Estimates from a network trained on simulations for known or invented materials

- tetragonal Ir-Ga-Zn compound Ir₄Ga₃Zn (#123): ML-DFT (r2SCAN) solar-weighted absorptance of an optically thick sample 47 %
- hexagonal lithium tantalum boride (LiTa₃B₈) (#191): ML-DFT (r2SCAN) solar-weighted absorptance of an optically thick sample 40 %
- BaNiAgIn (R3m): ML-DFT (r2SCAN) solar-weighted absorptance of an optically thick sample 41 %
- NiCu5Au7 (Imm2): ML-DFT (r2SCAN) solar-weighted absorptance of an optically thick sample 27 %